At the ML-DFT (r2SCAN) level, a crystalline Zr3Pb/HfO2 stack (remark: a learned potential made the glass; this method failed a lab check) shows an effective gate work function φm,eff of 3.6 eV.
At the ML-DFT (r2SCAN) level, an Ag3Ba/ZrO2 stack (remark: a learned potential made the glass; this method failed a lab check) shows an effective gate work function φm,eff of 3.5 eV.
At the ML-DFT (r2SCAN) level, a WY/ZrO2 stack, with 2 interfacial O atoms per nm² (remark: a learned potential made the glass; this method failed a lab check) shows an effective gate work function φm,eff of 3.5 eV.
According to ML-DFT (r2SCAN), a Sn3Cr/ZrO2 stack (remark: a learned potential made the glass; this method failed a lab check) has an effective gate work function φm,eff of 4.2 eV.
According to ML-DFT (r2SCAN), a FeNb/ZrO2 stack (remark: a learned potential made the glass; this method failed a lab check) has an effective gate work function φm,eff of 3.9 eV.
According to ML-DFT (r2SCAN), a GaAg/Al2O3 stack (remark: a learned potential made the glass; this method failed a lab check) has an effective gate work function φm,eff of 3.9 eV.
At the ML-DFT (r2SCAN) level, a crystalline MoZr/SiO2 stack (remark: a learned potential made the glass; this method failed a lab check) shows an effective gate work function φm,eff of 3.7 eV.
At the ML-DFT (r2SCAN) level, a Cu3Ni/HfO2 stack, with 2 interfacial O atoms per nm² (remark: a learned potential made the glass; this method failed a lab check) shows an effective gate work function φm,eff of 4.7 eV.
At the ML-DFT (r2SCAN) level, a HfCa/ZrO2 stack, with 2 interfacial O atoms per nm² (remark: a learned potential made the glass; this method failed a lab check) shows an effective gate work function φm,eff of 3.5 eV.
At the ML-DFT (r2SCAN) level, a Fe3Mg/ZrO2 stack (remark: a learned potential made the glass; this method failed a lab check) shows an effective gate work function φm,eff of 3.6 eV.
According to ML-DFT (r2SCAN), an AlSi/ZrO2 stack (remark: a learned potential made the glass; this method failed a lab check) has an effective gate work function φm,eff of 3.7 eV.
At the ML-DFT (r2SCAN) level, IrZn on amorphous HfO2 with 4.5 O/nm² between them (remark: a learned potential made the glass; this method failed a lab check) shows an effective gate work function φm,eff of 4.9 eV.
At the ML-DFT (r2SCAN) level, a crystalline Lu3Mg/HfO2 stack (remark: a learned potential made the glass; this method failed a lab check) shows an effective gate work function φm,eff of 3.4 eV.
At the ML-DFT (r2SCAN) level, a Ti3Mo/HfO2 stack (remark: a learned potential made the glass; this method failed a lab check) shows an effective gate work function φm,eff of 3.6 eV.
At the ML-DFT (r2SCAN) level, a CaTc/ZrO2 stack (remark: a learned potential made the glass; this method failed a lab check) shows an effective gate work function φm,eff of 3.6 eV.
According to ML-DFT (r2SCAN), a W3Sb/HfO2 stack, with 7 interfacial O atoms per nm² (remark: a learned potential made the glass; this method failed a lab check) has an effective gate work function φm,eff of 4.6 eV.
At the ML-DFT (r2SCAN) level, an YPb/SiO2 stack (remark: a learned potential made the glass; this method failed a lab check) shows an effective gate work function φm,eff of 3.5 eV.
At the ML-DFT (r2SCAN) level, an AlCa/ZrO2 stack, with 4.5 interfacial O atoms per nm² (remark: a learned potential made the glass; this method failed a lab check) shows an effective gate work function φm,eff of 3.5 eV.
According to ML-DFT (r2SCAN), a Mo3Pt/SiO2 stack (remark: a learned potential made the glass; this method failed a lab check) has an effective gate work function φm,eff of 4.3 eV.
At the ML-DFT (r2SCAN) level, a crystalline Tl/HfO2 stack, with 2 interfacial O atoms per nm² (remark: a learned potential made the glass; this method failed a lab check) shows an effective gate work function φm,eff of 4.7 eV.
At the ML-DFT (r2SCAN) level, an AgLu/HfSiO4 stack, with 4.5 interfacial O atoms per nm² (remark: a learned potential made the glass; this method failed a lab check) shows an effective gate work function φm,eff of 3.8 eV.
At the ML-DFT (r2SCAN) level, crystalline Mg3CdC4 on amorphous ZrO2 with 4.5 O/nm² between them (remark: a learned potential made the glass; this method failed a lab check) shows an effective gate work function φm,eff of 3.7 eV.
According to ML-DFT (r2SCAN), a CaSn/HfO2 stack (remark: a learned potential made the glass; this method failed a lab check) has an effective gate work function φm,eff of 3.3 eV.
At the ML-DFT (r2SCAN) level, a largely disordered Al3Zr/HfO2 stack, with 4.5 interfacial O atoms per nm² (remark: a learned potential made the glass; this method failed a lab check) shows an effective gate work function φm,eff of 3.6 eV.
At the ML-DFT (r2SCAN) level, a Re3W/ZrO2 stack (remark: a learned potential made the glass; this method failed a lab check) shows an effective gate work function φm,eff of 4.2 eV.
According to ML-DFT (r2SCAN), a crystalline Ti3Tl/ZrO2 stack, with 4.5 interfacial O atoms per nm² (remark: a learned potential made the glass; this method failed a lab check) has an effective gate work function φm,eff of 3.6 eV.
At the ML-DFT (r2SCAN) level, crystalline NbAlC2 on amorphous HfO2 (remark: a learned potential made the glass; this method failed a lab check) shows an effective gate work function φm,eff of 3.7 eV.
According to ML-DFT (r2SCAN), an Ir3Re/Al2O3 stack (remark: a learned potential made the glass; this method failed a lab check) has an effective gate work function φm,eff of 4.9 eV.
At the ML-DFT (r2SCAN) level, crystalline Hf3TaN4 on amorphous Al2O3 with 2 O/nm² between them (remark: a learned potential made the glass; this method failed a lab check) shows an effective gate work function φm,eff of 4.5 eV.
At the ML-DFT (r2SCAN) level, a crystalline IrV/ZrO2 stack, with 4.5 interfacial O atoms per nm² (remark: a learned potential made the glass; this method failed a lab check) shows an effective gate work function φm,eff of 4.5 eV.
According to ML-DFT (r2SCAN), a crystalline Ti3AlC4/SiO2 stack (remark: a learned potential made the glass; this method failed a lab check) has an effective gate work function φm,eff of 3.6 eV.
At the ML-DFT (r2SCAN) level, Ta3Ba on amorphous SiO2 (remark: a learned potential made the glass; this method failed a lab check) shows an effective gate work function φm,eff of 2.9 eV.